# Output of a DFT surrogate for possibly hypothetical materials (not calculations)

With ML-r2SCAN with HSE06 band edges, we obtain for F on O's site in Ti(SO4)2 in R3 (in the growth that favours it most) (remark: further charges may be stable) a defect formation energy at the valence band maximum (q = +1) of -2.23 eV.
Calculations on Li on Cd's site in CdZnS2 in Pna21 (in the growth that favours it most) with ML-r2SCAN with HSE06 band edges (remark: further charges may be stable) yield a defect formation energy at the valence band maximum (q = +1) of 1.14 eV.
With ML-r2SCAN with HSE06 band edges, we obtain for Be_Ti in Ti2BeO5 in Pbam, orthorhombic (optimal growth conditions for forming the defect) (remark: further charges may be stable) a defect formation energy at the valence band maximum (q = +1) of 2.24 eV.
With ML-r2SCAN with HSE06 band edges, we obtain for Mg_i in Mg2TeSe in I-42d, tetragonal (optimal growth conditions for forming the defect) (remark: further charges may be stable) a defect formation energy at the valence band maximum (q = +1) of 0.07 eV.
Calculations on interstitial H in Ba3O4 in P21/c (in the growth that favours it most) with ML-r2SCAN+rVV10 with HSE06 band edges (remark: further charges may be stable) yield a defect formation energy at the valence band maximum (q = +1) of -1.08 eV.
Calculations on Cr_Mg in CdMg2Se3 in Cc, monoclinic (optimal growth conditions for forming the defect) with ML-r2SCAN+rVV10 with HSE06 band edges (remark: further charges may be stable) yield a defect formation energy at the valence band maximum (q = +1) of -0.20 eV.
With ML-r2SCAN with HSE06 band edges, we obtain for N_O in C10H13BiI2O2 in C2/c, monoclinic (optimal growth conditions for forming the defect) (remark: further charges may be stable) a defect formation energy at the valence band maximum (q = +1) of 1.29 eV.
With ML-r2SCAN with HSE06 band edges, we obtain for N_O in A-type Sc2O3 (optimal growth conditions for forming the defect) (remark: further charges may be stable) a defect formation energy at the valence band maximum (q = +1) of 0.58 eV.
Calculations on interstitial Be in ZnBe2Se3 in Fdd2 (in the growth that favours it most) with ML-r2SCAN with HSE06 band edges (remark: further charges may be stable) yield a defect formation energy at the valence band maximum (q = +1) of 1.79 eV.
Calculations on Cr_Mg in Mg3Se2S in Cc, monoclinic (optimal growth conditions for forming the defect) with ML-r2SCAN+rVV10 with HSE06 band edges (remark: further charges may be stable) yield a defect formation energy at the valence band maximum (q = +1) of -0.51 eV.
With ML-r2SCAN+rVV10 with HSE06 band edges, we obtain for La_Ca in In2CaTe4 in P4/nbm, tetragonal (optimal growth conditions for forming the defect) (remark: further charges may be stable) a defect formation energy at the valence band maximum (q = +1) of -0.85 eV.
Calculations on Mn_Sr in Sr2Ge7O16 in R-3, rhombohedral (optimal growth conditions for forming the defect) with ML-r2SCAN with HSE06 band edges (remark: further charges may be stable) yield a defect formation energy at the valence band maximum (q = +1) of -0.69 eV.
With ML-r2SCAN with HSE06 band edges, we obtain for interstitial N in CoAlN2 in Pmc21 (in the growth that favours it most) (remark: further charges may be stable) a defect formation energy at the valence band maximum (q = +1) of 2.74 eV.
Calculations on Te_Zn in Zn4TeSe3 in P-43m, cubic (optimal growth conditions for forming the defect) with ML-r2SCAN+rVV10 with HSE06 band edges (remark: further charges may be stable) yield a defect formation energy at the valence band maximum (q = +1) of 1.50 eV.
With ML-r2SCAN with HSE06 band edges, we obtain for Ge on P's site in BeZn2P2 in I-42d (in the growth that favours it most) (remark: further charges may be stable) a defect formation energy at the valence band maximum (q = +1) of 1.19 eV.
Calculations on Zr_Mg in MgLaSrSbO6 in P21, monoclinic (optimal growth conditions for forming the defect) with ML-r2SCAN with HSE06 band edges (remark: further charges may be stable) yield a defect formation energy at the valence band maximum (q = +1) of -1.16 eV.
With ML-r2SCAN with HSE06 band edges, we obtain for H_i in GdSiBO5 in P31, trigonal (optimal growth conditions for forming the defect) (remark: further charges may be stable) a defect formation energy at the valence band maximum (q = +1) of -1.77 eV.
With ML-r2SCAN+rVV10 with HSE06 band edges, we obtain for Se_Sn in SnCaSe2 in Cmcm, orthorhombic (optimal growth conditions for forming the defect) (remark: further charges may be stable) a defect formation energy at the valence band maximum (q = +1) of 1.68 eV.
Calculations on Se_P in SrGe2P2 in P42mc, tetragonal (optimal growth conditions for forming the defect) with ML-r2SCAN with HSE06 band edges (remark: further charges may be stable) yield a defect formation energy at the valence band maximum (q = +1) of 0.98 eV.
Calculations on H_i in PtLa2BaO5 in P4/mbm, tetragonal (optimal growth conditions for forming the defect) with ML-r2SCAN with HSE06 band edges (remark: further charges may be stable) yield a defect formation energy at the valence band maximum (q = +1) of -0.44 eV.
Calculations on Zr_Sc in InSc3S6 in R3, rhombohedral (optimal growth conditions for forming the defect) with ML-r2SCAN with HSE06 band edges (remark: further charges may be stable) yield a defect formation energy at the valence band maximum (q = +1) of -1.53 eV.
With ML-r2SCAN with HSE06 band edges, we obtain for N on O's site in CaSiO3 in P-1 (in the growth that favours it most) (remark: further charges may be stable) a defect formation energy at the valence band maximum (q = +1) of 1.05 eV.
Calculations on v_F in PbRaF6 in R-3, rhombohedral (optimal growth conditions for forming the defect) with ML-r2SCAN with HSE06 band edges (remark: further charges may be stable) yield a defect formation energy at the valence band maximum (q = +1) of -2.26 eV.